All results below come from a machine-learned surrogate that estimates what the named method would give; none is a calculation or measurement. Some random noise has been added.

With ML-predicted HSE06, the defect-pair binding energy (all species neutral, positive for attraction) for SiGe containing F substituting for Ge and one In atom in place of a host Ge atom as nearest neighbours is about 1.0 eV.
The value we adopt for the ML-predicted HSE06 binding energy (energy released when two neutral defects form a neutral pair) of the nearest-neighbour configuration of the C interstitial and an extra Cl atom between lattice sites in Ge is 0.99 eV.
The ML-predicted HSE06 pair binding strength (energy by which the neutral pair lies below its separate neutral constituents) for the 1NN complex of Ag occupying one Si site with Mo substituting for Si in silicon is 0.4 eV.
In the ML-predicted HSE06 description of the first-neighbour pair formed by an extra Ti atom between lattice sites and one F atom in an interstitial position in Ge (Fd-3m), the pair binding strength (energy by which the neutral pair lies below its separate neutral constituents) is about 1.8 eV.
For a system consisting of the B interstitial bound to a single As3V defect in silicon (remark: all defects neutral), the ML-predicted HSE06 incremental interstitial binding energy is 4.8 eV.
